Estimates, from a fitted model

Columns: ML-estimated band gap energy [eV]; ML-estimated optical dielectric constant; ML-estimated isotropic shear modulus [GPa]
Nd5Ir2O12 | 0.54, 6.7, 58
Sb3In4Se10 | 1.28, 11.1, 14.3
Te0.86Se0.14 | 0.51, 22.2, 15.5
EuDyC2O7 | 3.48, 3.30, 46.9
MgIn2Te4 | 1.56, 7.6, 13.2
Tl2Ge(AsS3)2 | 1.98, 7.0, 12.1
Ba0.82Sr0.18MoO4 | 4.41, 3.48, 27.6
LiGdTe2 | 1.74, 7.8, 20.2
N2H8TeBr0.3Cl5.7 | 3.00, 3.23, 5.3
Ga6Si3Bi4Pb6O27 | 3.06, 4.37, 34.5
Pnma CsScCl4 | 5.20, 2.86, 9.3
Cs3Cr0.14In1.86Br9 | 2.76, 3.22, 6.0
Cs4CaSe3.98S0.02HO0.5 | 2.17, 3.66, 7.1
Ge2OSe | 1.57, 8.9, 17.6
tetragonal Ca3SnO4 (P4/mmm) | 3.04, 4.64, 55
Li2In6Sb2Se7S6 | 1.84, 7.6, 16.8
Mo0.06W0.94S2 | 2.08, 11.3, 42.3
Ag4Br11Cs7 | 3.93, 2.99, 5.7
Mn(ClO4)2 | 4.40, 2.97, 12.4
Pr3Dy2SCl3O9 | 4.96, 3.49, 37.8
K1.8Rb0.2ZnSbS4H | 2.76, 4.29, 10.2
FeP0.97V0.03O | 0.41, 15.1, 135
MnBrO6 | 2.27, 4.08, 12.7
In0.1Ga0.9P | 2.24, 9.1, 51